Compound, Symmetry, Theory, Bulk modulus [GPa]
GdNi2H2C, I4/mmm, ML-r2SCAN meta-GGA, 152